formula & space group & case & method & remark & result \\
\hline
monolayer PbI2 on Pd(111) & - & - & ML-r2SCAN+rVV10 with HSE06 band edges & this method failed a lab check & Schottky barrier to the conduction band 0.66 eV \\
diniobium trioxide & Pnma & (101) surface plane & ML-r²SCAN & - & r²SCAN ΔE_ads(H) -0.95 eV \\
largely disordered CaTa gate on a-Al2O3, interfacial oxygen 2 nm⁻² & - & - & ML-r²SCAN & a learned potential made the glass & unrelaxed W_sep 3.56 J/m2 \\
SrAl2Te4 & P4/nbm & lanthanum at the strontium position & ML-r2SCAN+rVV10 with HSE06 band edges & further charges may be stable & trap level E_t − E_v (+/0) 2.08 eV \\
Cr16NiB15 & Amm2 & (111) surface plane & ML-RPBE & - & E_ad of Cl using RPBE -1.17 eV \\
Al2Si2O7 & C2/c & (010) surface plane & ML-BEEF-vdW, on RPBE's structures & - & energy of adsorption E_ad of hydrogen at the BEEF-vdW level 1.06 eV \\
K2Mg2TiPb2F18 & P-4m2 & - & ML-r²SCAN & - & total (electronic + ionic) dielectric constant 7.2 \\
OsB2 deposited on CdTe(001) & - & - & ML-r2SCAN with HSE06 band edges & this method failed a lab check & Schottky barrier to the conduction band 0.31 eV \\
ScTaAl2 & P4/mmm & (110) surface plane & an ML model of the study of adsorption in HSE06+D4 (starting from r2SCAN's structures) & - & H adsorption energy (HSE06+D4) -0.87 eV \\
monolayer Sb2Te3 on Pd(110) & - & - & ML-r2SCAN+rVV10 & - & unrelaxed work of adhesion 2.59 J/m2 \\
In2GaF5 & C2/c & interstitial Ga & ML-r2SCAN+rVV10 with HSE06 band edges & further charges may be stable & trap level E_t − E_v (0/-) 1.94 eV \\
Y4CoBi & C2/c & - & ML-r²SCAN & - & formation enthalpy -0.37 eV atom⁻¹ \\
Sn(100) on C(111) (diamond structure) & - & - & ML-r2SCAN+rVV10 with HSE06 band edges & - & Schottky barrier to the conduction band 3.90 eV \\
GaN & P63mc & (10-10) surface & ML-r²SCAN & - & ionization potential 5.79 eV \\
Ti18Nb14V7C12N24 & R-3 & - & ML-r²SCAN & - & shear modulus of elasticity 189 GPa \\
ZnF2 & P-1 & at 300 K & ML-r²SCAN & - & phonon thermal conductivity of the isotopically pure crystal 3.7 W/(m K) \\